Output of a DFT surrogate for real and hypothetical materials.

formula  symmetry  case  theory  remark  result
V<sub>6</sub>Cr<sub>5</sub>Ga intermetallic  Immm, No. 71  -  ML-r2SCAN  -  bulk modulus 123 GPa
Mg2RhAu6  C2/m  -  ML-r2SCAN  -  plasma frequency 5.22 eV
LaZn<sub>5</sub>/SiGe (100) contact  -  -  ML-r2SCAN  -  interface energy 0.48 J/m²
monolayer GeSe on Ru(0001)  -  -  ML-r2SCAN+rVV10  -  unrelaxed work of separation 2.51 J/m²
cubic magnesium indium sulfide (100)/rhombohedral calcium stannate (10-14) heterojunction  -  -  ML-r2SCAN+rVV10 with HSE06 band edges  -  valence offset (film less substrate) 1.46 eV
titanium diselenide/antimony telluride monolayer junction  -  -  ML-r2SCAN+rVV10  -  unrelaxed work of separation 0.27 J/m²
Li<sub>2</sub>Cu(BrO<sub>3</sub>)<sub>4</sub>  P-1, No. 2  -  ML-r2SCAN and HSE06  -  static dielectric constant 6.6
Al<sub>0.75</sub>In<sub>0.25</sub>Sb–In<sub>0.75</sub>Ga<sub>0.25</sub>As<sub>0.0625</sub>P<sub>0.9375</sub> heterointerface, pseudomorphic on GaAs(001)  -  -  ML-HSE06+SOC  this method failed a lab check  hole barrier from the first layer into the second 1.23 eV
rubidium sodium zirconium telluride (RbNaZrTe<sub>3</sub>)  C2/c, No. 15  -  ML-r2SCAN+rVV10  -  formation energy -1.15 eV/atom
Pb<sub>0.5</sub>Ba<sub>0.5</sub>ZrO<sub>3</sub>–lead zirconate heterointerface, pseudomorphic on Ba<sub>0.5</sub>Pb<sub>0.5</sub>Hf<sub>0.75</sub>Ge<sub>0.25</sub>O<sub>3</sub>(001)  -  -  an ML model of a dielectric-dependent hybrid+SOC  this method failed a lab check  electron barrier from the first layer into the second -0.56 eV
potassium (110) coating on tantalum nitride (001) (rock salt type)  -  -  ML-r2SCAN+rVV10  this method failed a lab check  work of separation 0.60 J/m²
cubic cadmium telluride (110)/trigonal platinum disulfide (0001) stack  -  -  ML-r2SCAN+rVV10  this method failed a lab check  work of separation 0.22 J/m²
Co<sub>50</sub>Nb<sub>22</sub>Zr<sub>8</sub>B<sub>20</sub> glass  -  -  ML-r2SCAN  a learned potential made the glass  density 8.16 g/cm³
In8SnC3O16  C2  (001) surface  ML-RPBE  -  adsorption energy of H by RPBE 0.20 eV
SbCl5  P4/nmm  (301) surface  ML-r2SCAN+rVV10  -  ionization potential 8.02 eV
lithium thulium germanide (LiTm<sub>4</sub>Ge<sub>4</sub>)  Pnma, No. 62  (101) face  ML-r2SCAN  -  work function 3.61 eV
rubidium scandium sulfide (RbScS<sub>2</sub>)  R-3m, No. 166  -  ML-HSEsol  -  electronic permittivity 4.85
magnesium molybdenum carbide (MgMo<sub>2</sub>C<sub>3</sub>)  P6<sub>3</sub>/mmc, No. 194  neutral vacant carbon site, at the C-rich extreme  ML-r2SCAN  -  formation energy -0.23 eV
amorphous (Al<sub>2</sub>O<sub>3</sub>)<sub>0.626</sub>(SiO<sub>2</sub>)<sub>0.276</sub>(BaO)<sub>0.098</sub>  -  -  ML-r2SCAN with HSE06's shift  a learned potential made the glass; this method failed a lab check  predicted Tauc gap 5.89 eV
Cs3H2Br  P-3m1  -  ML-HSE06  -  predicted band gap 3.67 eV
HfTcRhSn  F-43m  Rh migration by the vacancy mechanism, path: the easiest  ML-r2SCAN on a learned potential's paths  -  migration barrier 3.07 eV
amorphous (SiO<sub>2</sub>)<sub>0.527</sub>(SnO<sub>2</sub>)<sub>0.269</sub>(In<sub>2</sub>O<sub>3</sub>)<sub>0.075</sub>(ZrO<sub>2</sub>)<sub>0.129</sub>  -  -  ML-r2SCAN+rVV10  a learned potential made the glass  formation energy -2.53 eV/atom
silica–CdNi interface  -  -  ML-r2SCAN  a learned potential made the glass; this method failed a lab check  effective work function 3.80 eV
In<sub>0.0625</sub>Al<sub>0.9375</sub>As<sub>0.6875</sub>Sb<sub>0.3125</sub>–Al<sub>0.8125</sub>Ga<sub>0.1875</sub>As<sub>0.5625</sub>P<sub>0.4375</sub> heterointerface, pseudomorphic on InSb(001)  -  -  ML-HSE06+SOC  this method failed a lab check  electron barrier from the first layer into the second -0.39 eV